Estimated by a model fitted to DFT

surrogate r2SCAN+rVV10 gives the hexagonal TiSe(10$\bar{1}$0)/antiperovskite Sr$_{3}$BiN(110) interface (remark: this method failed a lab check: work of separation) a work of interfacial separation of 0.6 J m-2.
surrogate r2SCAN+rVV10 predicts that the hexagonal Sr(10$\bar{1}$1)/tetragonal Hf$_{3}$Te$_{2}$(001) interface has a work of interfacial separation of 1.04 J m-2.
surrogate r2SCAN+rVV10 gives the TaN(10$\bar{1}$1) (P$\bar{6}$m2)/orthorhombic CoB(110) interface a work of interfacial separation of 4.77 J m-2.
surrogate r2SCAN+rVV10 gives P-3m1 CaMg2Bi2(0001) on Ibam SiS2(010) a work of interfacial separation of 0.26 J m-2.